Compound, Symmetry, Case, Theory, Remark, E(0/−) - E_VBM [eV]
Sc3TaO7, "C222_1, orthorhombic", native Ta interstitial, ML-r2SCAN with HSE06 band edges, further charges may be stable, 4.06
Cu4OI2, "I-42m, tetragonal", Mg-for-Cu substitution, ML-HSE06, further charges may be stable, 1.45
BaSrYNbO6, "P2_1, monoclinic", native O interstitial, ML-r2SCAN with HSE06 band edges, further charges may be stable, 2.46
MgB2C2, "Pnma, orthorhombic", S-for-C substitution, ML-DD-RSH-CAM, further charges may be stable, 1.93